Machine-learning estimates, not calculations

| crystal | functional | remark | result |
|---|---|---|---|
| Cmcm TaB(010)/Im$\bar{3}$m Ta(100) interface | ML-estimated r2SCAN+rVV10 | - | separation work 7.16 J m-2 |
| Cu$_{2}$O(111) (cuprite structure) with a Mg(0001) overlayer | ML-estimated r2SCAN+rVV10 | this method failed a lab check: a work of adhesion's change between two substrates | ideal work of separation (W$_{sep}$) 2.34 J m-2 |
| I4$_{1}$/amd Mo$_{2}$N(001)/Fm$\bar{3}$m LuS(100) interface | ML-estimated r2SCAN+rVV10 | - | separation work 1.84 J m-2 |
| I4/mmm MoSi$_{2}$(110)/Pm$\bar{3}$m PrHg(100) interface | ML-estimated r2SCAN+rVV10 | - | separation work 2.88 J m-2 |
| Pnma Cr3C2(001) on I-42d CuAlS2(101) | ML-estimated r2SCAN+rVV10 | this method failed a lab check: work of separation | separation work 2.09 J m-2 |
| F$\bar{4}$3m NiMnSb(111)/P4/nmm ZrSiS(001) interface | ML-estimated r2SCAN+rVV10 | - | separation work 1.51 J m-2 |
| Pm$\bar{3}$m YMg(110)/Pm$\bar{3}$m ZrIr$_{3}$(111) interface | ML-estimated r2SCAN+rVV10 | - | separation work 3.51 J m-2 |
| Fd$\bar{3}$m ZrW$_{2}$(100)/Pm$\bar{3}$m ErMg(100) interface | ML-estimated r2SCAN+rVV10 | - | separation work 3.86 J m-2 |
| Pm$\bar{3}$m TiRe(110)/I$\bar{4}$2d CuInTe$_{2}$(110) interface | ML-estimated r2SCAN+rVV10 | this method failed a lab check: work of separation | separation work 2.41 J m-2 |
| Pm-3m AuZn(111) on P3112 V6C5(0001) | ML-estimated r2SCAN+rVV10 | - | separation work 2.61 J m-2 |
| Fm$\bar{3}$m Cu(100)/Pm$\bar{3}$m YPt$_{3}$(110) interface | ML-estimated r2SCAN+rVV10 | - | separation work 3.71 J m-2 |
| P4/mmm MnGa(001) on Pm-3m ErMg(100) | ML-estimated r2SCAN+rVV10 | - | separation work 2.7 J m-2 |
| I4/mmm In(101) on R-3m RbLaS2(0001) | ML-estimated r2SCAN+rVV10 | this method failed a lab check: work of separation | separation work 0.21 J m-2 |
| P$\bar{4}$2$_{1}$c Pd$_{4}$Se(100)/P$\bar{3}$m1 ThCu$_{2}$P$_{2}$(10$\bar{1}$1) interface | ML-estimated r2SCAN+rVV10 | this method failed a lab check: work of separation | separation work 2.7 J m-2 |
| Ia$\bar{3}$ Y$_{2}$O$_{3}$(110)/I$\bar{4}$2d CuBS$_{2}$(101) interface | ML-estimated r2SCAN+rVV10 | - | separation work 1.23 J m-2 |
| Pa$\bar{3}$ CuS$_{2}$(100)/Pm$\bar{3}$m NbRh$_{3}$(100) interface | ML-estimated r2SCAN+rVV10 | - | separation work 3.12 J m-2 |
| Fm$\bar{3}$m Fe$_{3}$Si(110)/Pnma Sb$_{2}$Se$_{3}$(100) interface | ML-estimated r2SCAN+rVV10 | this method failed a lab check: work of separation | separation work 1.68 J m-2 |
| Si-terminated W$_{5}$Si$_{3}$(110) (W5Si3 structure) with an Au(111) overlayer | ML-estimated r2SCAN+rVV10 | this method has passed no lab check, and failed one on pairs that react | ideal work of separation (W$_{sep}$) 2.28 J m-2 |
| Pm-3m PrMg(100) on P4/mmm MnIr(112) | ML-estimated r2SCAN+rVV10 | - | separation work 3.42 J m-2 |
| P4$_{2}$/ncm AuI(001)/Fdd2 Sr$_{3}$As$_{4}$(110) interface | ML-estimated r2SCAN+rVV10 | - | separation work 0.35 J m-2 |
| P-3m1 Sm2O2S(0001) on I4/mmm CaO2(001) | ML-estimated r2SCAN+rVV10 | - | separation work 0.88 J m-2 |
| I4/mmm NbPd3(112) on Cmcm Ta3N5(001) | ML-estimated r2SCAN+rVV10 | this method failed a lab check: work of separation | separation work 2.52 J m-2 |
| ZrO$_{2}$(110) (polar orthorhombic hafnia structure) with a Ti(0001) overlayer | ML-estimated r2SCAN+rVV10 | this method failed a lab check: a work of adhesion's change between two substrates | ideal work of separation (W$_{sep}$) 2.65 J m-2 |
| Pm$\bar{3}$m ZrIr$_{3}$(100)/Pnma BaH$_{2}$(001) interface | ML-estimated r2SCAN+rVV10 | this method failed a lab check: work of separation | separation work 2.43 J m-2 |
| Cmce Ga(111) on Pnnm InS(010) | ML-estimated r2SCAN+rVV10 | this method failed a lab check: work of separation | separation work 1.13 J m-2 |
| P4/mbm Nb$_{3}$B$_{2}$(100)/Cmcm BaPd(010) interface | ML-estimated r2SCAN+rVV10 | - | separation work 2.13 J m-2 |
| C2/m Al$_{2}$O$_{3}$(100)/Pm$\bar{3}$m RbGeI$_{3}$(110) interface | ML-estimated r2SCAN+rVV10 | - | separation work 0.21 J m-2 |
| I4/m Zr$_{5}$Te$_{4}$(110)/Ia$\bar{3}$ Pr$_{2}$O$_{3}$(110) interface | ML-estimated r2SCAN+rVV10 | this method failed a lab check: work of separation | separation work 1.11 J m-2 |
| P$\bar{6}$m2 WN(0001)/P6$_{3}$/mcm Ti$_{5}$Si$_{3}$(10$\bar{1}$0) interface | ML-estimated r2SCAN+rVV10 | - | separation work 5.79 J m-2 |
| sillenite Bi12SiO20(100)/rhombohedral BaSnF6(10-10) junction | ML-estimated r2SCAN+rVV10 | - | separation work 0.54 J m-2 |
| P6/mmm MgB2(0001) on Pm-3m PdCu3(111) | ML-estimated r2SCAN+rVV10 | - | separation work 3.88 J m-2 |
| Pnma Sr$_{2}$Ge(001)/C2/c BiVO$_{4}$(110) interface | ML-estimated r2SCAN+rVV10 | - | separation work 1.56 J m-2 |